According to ML-HSE06 + spin-orbit coupling, Mg0.3125Zn0.375Cd0.3125Se/In0.25Al0.75As on AlSb(001) (remark: this method failed a lab check) has a valence band step from In<sub>0.25</sub>Al<sub>0.75</sub>As to Mg<sub>0.3125</sub>Zn<sub>0.375</sub>Cd<sub>0.3125</sub>Se of -0.83 eV.

According to ML-HSE06 + spin-orbit coupling, the interface of Zn<sub>0.875</sub>Mg<sub>0.125</sub>Se<sub>0.625</sub>Te<sub>0.375</sub> with In<sub>0.8125</sub>Al<sub>0.0625</sub>Ga<sub>0.125</sub>P on Ge(110) (remark: this method failed a lab check) has a valence band step from In<sub>0.8125</sub>Al<sub>0.0625</sub>Ga<sub>0.125</sub>P to Zn<sub>0.875</sub>Mg<sub>0.125</sub>Se<sub>0.625</sub>Te<sub>0.375</sub> of 0.02 eV.

According to ML-HSE06 + spin-orbit coupling, the interface of InAlP (In fraction 0.625) with AlSbP (P fraction 0.125) on GaAs(001) (remark: this method failed a lab check) has a valence band step from AlSb<sub>0.875</sub>P<sub>0.125</sub> to In<sub>0.625</sub>Al<sub>0.375</sub>P of -1.16 eV.

At the ML-HSE06 + spin-orbit coupling level, the interface of CdSSe (Se fraction 0.375) with AlGaSb (Al fraction 0.0625) on InP(110) (remark: this method failed a lab check) shows a valence band step from Al<sub>0.0625</sub>Ga<sub>0.9375</sub>Sb to CdS<sub>0.625</sub>Se<sub>0.375</sub> of -1.94 eV.

At the ML-HSE06 + spin-orbit coupling level, the interface of In<sub>0.375</sub>Al<sub>0.625</sub>As<sub>0.1875</sub>P<sub>0.8125</sub> with Al<sub>0.75</sub>Ga<sub>0.25</sub>As<sub>0.9375</sub>Sb<sub>0.0625</sub> on AlAs<sub>0.75</sub>P<sub>0.25</sub>(110) (remark: this method failed a lab check) shows a valence band step from Al<sub>0.75</sub>Ga<sub>0.25</sub>As<sub>0.9375</sub>Sb<sub>0.0625</sub> to In<sub>0.375</sub>Al<sub>0.625</sub>As<sub>0.1875</sub>P<sub>0.8125</sub> of -0.46 eV.

At the ML-HSE06 + spin-orbit coupling level, the interface of ZnMgTe (Zn fraction 0.9375) with In<sub>0.625</sub>Ga<sub>0.375</sub>P<sub>0.5</sub>Sb<sub>0.5</sub> on CdSe(001) (remark: this method failed a lab check) shows a valence band step from In<sub>0.625</sub>Ga<sub>0.375</sub>P<sub>0.5</sub>Sb<sub>0.5</sub> to Zn<sub>0.9375</sub>Mg<sub>0.0625</sub>Te of -0.37 eV.

According to ML-HSE06 + spin-orbit coupling, the interface of Al<sub>0.75</sub>Ga<sub>0.25</sub>N<sub>0.5625</sub>P<sub>0.4375</sub> with Al<sub>0.5625</sub>Ga<sub>0.4375</sub>As<sub>0.25</sub>Sb<sub>0.75</sub> on GaAs<sub>0.625</sub>Sb<sub>0.375</sub>(110) (remark: this method failed a lab check) has a valence band step from Al<sub>0.5625</sub>Ga<sub>0.4375</sub>As<sub>0.25</sub>Sb<sub>0.75</sub> to Al<sub>0.75</sub>Ga<sub>0.25</sub>N<sub>0.5625</sub>P<sub>0.4375</sub> of -1.11 eV.

At the ML-HSE06 + spin-orbit coupling level, the interface of In<sub>0.125</sub>Al<sub>0.5625</sub>Ga<sub>0.3125</sub>As with indium phosphide on InP(001) (remark: this method failed a lab check) shows a valence band step from InP to In<sub>0.125</sub>Al<sub>0.5625</sub>Ga<sub>0.3125</sub>As of 0.29 eV.

At the ML-HSE06 + spin-orbit coupling level, the interface of MgSeTe (Te fraction 0.375) with AlAsSb (Sb fraction 0.8125) on CdS<sub>0.125</sub>Se<sub>0.875</sub>(001) (remark: this method failed a lab check) shows a valence band step from AlAs<sub>0.1875</sub>Sb<sub>0.8125</sub> to MgSe<sub>0.625</sub>Te<sub>0.375</sub> of -1.43 eV.

According to ML-HSE06 + spin-orbit coupling, GaAs0.125Sb0.875/AlSb on InP(001) (remark: this method failed a lab check) has a valence band step from AlSb to GaAs<sub>0.125</sub>Sb<sub>0.875</sub> of 0.37 eV.

At the ML-HSE06 + spin-orbit coupling level, the interface of In<sub>0.5625</sub>Ga<sub>0.4375</sub>As<sub>0.875</sub>P<sub>0.125</sub> with GaAsSb (Sb fraction 0.5625) on In<sub>0.25</sub>Ga<sub>0.75</sub>As(001) (remark: this method failed a lab check) shows a valence band step from GaAs<sub>0.4375</sub>Sb<sub>0.5625</sub> to In<sub>0.5625</sub>Ga<sub>0.4375</sub>As<sub>0.875</sub>P<sub>0.125</sub> of -0.54 eV.

According to ML-HSE06 + spin-orbit coupling, InAs0.9375P0.0625/In0.625Ga0.375As on Ge(110) (remark: this method failed a lab check) has a valence band step from In<sub>0.625</sub>Ga<sub>0.375</sub>As to InAs<sub>0.9375</sub>P<sub>0.0625</sub> of 0.11 eV.

At the ML-HSE06 + spin-orbit coupling level, the interface of InAlAs (In fraction 0.4375) with In<sub>0.25</sub>Ga<sub>0.75</sub>As<sub>0.4375</sub>Sb<sub>0.5625</sub> on AlAs<sub>0.875</sub>Sb<sub>0.125</sub>(001) (remark: this method failed a lab check) shows a valence band step from In<sub>0.25</sub>Ga<sub>0.75</sub>As<sub>0.4375</sub>Sb<sub>0.5625</sub> to In<sub>0.4375</sub>Al<sub>0.5625</sub>As of -0.97 eV.

At the ML-HSE06 + spin-orbit coupling level, the interface of InAlP (In fraction 0.9375) with In<sub>0.5</sub>Al<sub>0.5</sub>As<sub>0.3125</sub>P<sub>0.6875</sub> on InP(001) (remark: this method failed a lab check) shows a valence band step from In<sub>0.5</sub>Al<sub>0.5</sub>As<sub>0.3125</sub>P<sub>0.6875</sub> to In<sub>0.9375</sub>Al<sub>0.0625</sub>P of -0.03 eV.

According to ML-HSE06 + spin-orbit coupling, the interface of In<sub>0.125</sub>Al<sub>0.625</sub>Ga<sub>0.25</sub>N with AlGaN (Al fraction 0.625) on GaN(10−10) (remark: this method failed a lab check) has a valence band step from Al<sub>0.625</sub>Ga<sub>0.375</sub>N to In<sub>0.125</sub>Al<sub>0.625</sub>Ga<sub>0.25</sub>N of 0.06 eV.

According to ML-HSE06 + spin-orbit coupling, the interface of SiGe (Ge fraction 0.375) with Zn<sub>0.0625</sub>Mg<sub>0.9375</sub>S<sub>0.6875</sub>Te<sub>0.3125</sub> on GaAs(110) (remark: this method failed a lab check) has a valence band step from Zn<sub>0.0625</sub>Mg<sub>0.9375</sub>S<sub>0.6875</sub>Te<sub>0.3125</sub> to Si<sub>0.625</sub>Ge<sub>0.375</sub> of 1.22 eV.

According to ML-HSE06 + spin-orbit coupling, the interface of GaAs<sub>0.4375</sub>P<sub>0.4375</sub>Sb<sub>0.125</sub> with In<sub>0.3125</sub>Al<sub>0.25</sub>Ga<sub>0.4375</sub>P on InP(001) (remark: this method failed a lab check) has a valence band step from In<sub>0.3125</sub>Al<sub>0.25</sub>Ga<sub>0.4375</sub>P to GaAs<sub>0.4375</sub>P<sub>0.4375</sub>Sb<sub>0.125</sub> of 0.49 eV.

At the ML-HSE06 + spin-orbit coupling level, Al0.875Ga0.125Sb/In0.625Al0.375As on InAs(001) (remark: this method failed a lab check) shows a valence band step from In<sub>0.625</sub>Al<sub>0.375</sub>As to Al<sub>0.875</sub>Ga<sub>0.125</sub>Sb of 0.37 eV.

According to ML-HSE06 + spin-orbit coupling, the interface of AlGaP (Al fraction 0.6875) with InGaP (In fraction 0.8125) on Al<sub>0.25</sub>Ga<sub>0.75</sub>P(001) (remark: this method failed a lab check) has a valence band step from In<sub>0.8125</sub>Ga<sub>0.1875</sub>P to Al<sub>0.6875</sub>Ga<sub>0.3125</sub>P of -0.70 eV.

At the ML-HSE06 + spin-orbit coupling level, the interface of AlGaSb (Al fraction 0.75) with In<sub>0.375</sub>Al<sub>0.625</sub>As<sub>0.5625</sub>P<sub>0.4375</sub> on GaSb(001) (remark: this method failed a lab check) shows a valence band step from In<sub>0.375</sub>Al<sub>0.625</sub>As<sub>0.5625</sub>P<sub>0.4375</sub> to Al<sub>0.75</sub>Ga<sub>0.25</sub>Sb of 0.50 eV.

At the ML-HSE06 + spin-orbit coupling level, the interface of InGaAs (In fraction 0.5) with AlAsSb (Sb fraction 0.6875) on InAs(110) (remark: this method failed a lab check) shows a valence band step from AlAs<sub>0.3125</sub>Sb<sub>0.6875</sub> to In<sub>0.5</sub>Ga<sub>0.5</sub>As of 0.04 eV.

At the ML-HSE06 + spin-orbit coupling level, the interface of aluminum arsenide with AlAsP (P fraction 0.4375) on InP(001) (remark: this method failed a lab check) shows a valence band step from AlAs<sub>0.5625</sub>P<sub>0.4375</sub> to AlAs of 0.09 eV.

According to ML-HSE06 + spin-orbit coupling, the interface of MgSTe (Te fraction 0.5) with In<sub>0.625</sub>Al<sub>0.125</sub>Ga<sub>0.25</sub>As on AlAs<sub>0.4375</sub>Sb<sub>0.5625</sub>(001) (remark: this method failed a lab check) has a valence band step from In<sub>0.625</sub>Al<sub>0.125</sub>Ga<sub>0.25</sub>As to MgS<sub>0.5</sub>Te<sub>0.5</sub> of -0.85 eV.

According to ML-HSE06 + spin-orbit coupling, the interface of In<sub>0.75</sub>Al<sub>0.25</sub>As<sub>0.8125</sub>P<sub>0.1875</sub> with magnesium selenide on GaSb(001) (remark: this method failed a lab check) has a valence band step from MgSe to In<sub>0.75</sub>Al<sub>0.25</sub>As<sub>0.8125</sub>P<sub>0.1875</sub> of 1.61 eV.

At the ML-HSE06 + spin-orbit coupling level, the interface of AlGaSb (Al fraction 0.5) with Al<sub>0.4375</sub>Ga<sub>0.5625</sub>As<sub>0.0625</sub>Sb<sub>0.9375</sub> on AlSb(001) (remark: this method failed a lab check) shows a valence band step from Al<sub>0.4375</sub>Ga<sub>0.5625</sub>As<sub>0.0625</sub>Sb<sub>0.9375</sub> to Al<sub>0.5</sub>Ga<sub>0.5</sub>Sb of -0.03 eV.

According to ML-HSE06 + spin-orbit coupling, the interface of In<sub>0.5625</sub>Al<sub>0.4375</sub>As<sub>0.75</sub>Sb<sub>0.25</sub> with InAlAs (In fraction 0.6875) on InP(110) (remark: this method failed a lab check) has a valence band step from In<sub>0.6875</sub>Al<sub>0.3125</sub>As to In<sub>0.5625</sub>Al<sub>0.4375</sub>As<sub>0.75</sub>Sb<sub>0.25</sub> of 0.27 eV.

According to ML-HSE06 + spin-orbit coupling, the interface of cadmium telluride with HgCdTe (Hg fraction 0.125) on CdTe(001) (remark: this method failed a lab check) has a valence band step from Hg<sub>0.125</sub>Cd<sub>0.875</sub>Te to CdTe of -0.07 eV.

At the ML-HSE06 + spin-orbit coupling level, In0.4375Al0.5625As0.8125P0.1875/In0.5625Ga0.4375As on InP(001) (remark: this method failed a lab check) shows a valence band step from In<sub>0.5625</sub>Ga<sub>0.4375</sub>As to In<sub>0.4375</sub>Al<sub>0.5625</sub>As<sub>0.8125</sub>P<sub>0.1875</sub> of -0.34 eV.

At the ML-HSE06 + spin-orbit coupling level, the interface of In<sub>0.125</sub>Al<sub>0.8125</sub>Ga<sub>0.0625</sub>As with InAlP (In fraction 0.8125) on GaAs(001) (remark: this method failed a lab check) shows a valence band step from In<sub>0.8125</sub>Al<sub>0.1875</sub>P to In<sub>0.125</sub>Al<sub>0.8125</sub>Ga<sub>0.0625</sub>As of 0.10 eV.

According to ML-HSE06 + spin-orbit coupling, Mg0.3125Zn0.6875O/In0.1875Al0.5625Ga0.25N on In0.14Al0.86N(10−10) (remark: this method failed a lab check) has a valence band step from In<sub>0.1875</sub>Al<sub>0.5625</sub>Ga<sub>0.25</sub>N to Mg<sub>0.3125</sub>Zn<sub>0.6875</sub>O of -0.02 eV.

At the ML-HSE06 + spin-orbit coupling level, the interface of aluminum phosphide with In<sub>0.5</sub>Al<sub>0.5</sub>As<sub>0.5</sub>P<sub>0.5</sub> on InP(110) (remark: this method failed a lab check) shows a valence band step from In<sub>0.5</sub>Al<sub>0.5</sub>As<sub>0.5</sub>P<sub>0.5</sub> to AlP of -0.25 eV.

According to ML-HSE06 + spin-orbit coupling, Al0.5625Ga0.4375N/In0.25Ga0.75N on GaN(0001) (remark: this method failed a lab check) has a valence band step from In<sub>0.25</sub>Ga<sub>0.75</sub>N to Al<sub>0.5625</sub>Ga<sub>0.4375</sub>N of -0.63 eV.